# ML estimates for real and hypothetical materials (not first-principles results)

With ML-HSE06 + spin-orbit coupling, we obtain for In0.125Al0.375Ga0.5As0.625P0.375/Al0.125Ga0.875As0.9375P0.0625 on GaAs(001) (remark: this method failed a lab check) a hole barrier from the first layer into the second of -0.26 eV. Calculations on lithium at the magnesium position in Mg2PN3 (space group Cmc2_1, no. 36) with ML-DD-RSH-CAM (remark: further charges may be stable) yield a transition level above valence band (0/-1) of 1.09 eV. With ML-DFT (r2SCAN), we obtain for BaZr deposited on HfSiO4 (remark: a learned potential made the glass; this method failed a lab check) an effective work function of 3.61 eV. Calculations on P-3m1 Ti2O(0001) on F-43m BeS(110) with ML-r2SCAN+rVV10 (remark: this method failed a lab check) yield a work of separation of 2.16 J/m². Calculations on Sr2GeSe3O9 (space group P-1, no. 2) with ML-r2SCAN+U yield a mean electron effective mass of 2.66 electron masses. Calculations on KNa2Al3Ge3Se12 (space group Cm) with ML-hybrid DFT (HSE06) yield a predicted band gap of 2.79 eV. Calculations on RbAg3 (space group I-4m2) with ML-DFT (r2SCAN) (remark: without LO-TO splitting) yield a highest zone-center phonon frequency of 159 cm⁻¹. With ML-r2SCAN+U, we obtain for spinel In2MnO4 (at 300 K) an isotopically pure lattice thermal conductivity of 20.2 W/(m K). Calculations on amorphous S18Ge19Te54Ga9 with ML-r2SCAN+rVV10 (remark: a learned potential made the glass) yield a density of 4.93 g/cm³. Calculations on PtRb2Br3Cl (space group Amm2, no. 38) with ML-r2SCAN+rVV10 yield a mean electron effective mass of 0.79 electron masses. Calculations on the In0.8125Al0.125Ga0.0625As–InxGa1−xSb (x = 0.0625) heterointerface on a (001) GaSb substrate with ML-HSE06 + spin-orbit coupling (remark: this method failed a lab check) yield a hole barrier from the first layer into the second of -0.60 eV. Calculations on VNi3 on InP(110) with ML-r2SCAN with HSE06 band edges (remark: this method failed a lab check) yield an electron barrier of 0.31 eV. Calculations on TiN(001) in contact with SrO-terminated SrTiO3(001) with ML-r2SCAN+rVV10 (remark: this method failed a lab check) yield a work of separation of 0.78 J/m². With ML-r2SCAN+rVV10 with HSE06 band edges, we obtain for Pt(001) in contact with YAlO3(100) an electron barrier of 4.04 eV. Calculations on the InxGa1−xP (x = 0.75)–AlxGa1−xAs (x = 0.6875) heterointerface on a (001) InP substrate with ML-HSE06 + spin-orbit coupling (remark: this method failed a lab check) yield an electron barrier from the first layer into the second of 0.37 eV. With ML-r2SCAN+rVV10, we obtain for amorphous Ca75Ta25 oxynitride with 76% N (remark: a learned potential made the glass) a Young's modulus of 70 GPa.